# Predictions of a model fitted to DFT for real and hypothetical materials

We ran ML-r2SCAN on BiMgSbO [#74] and found that its ΔH_f is -1.04 eV atom⁻¹.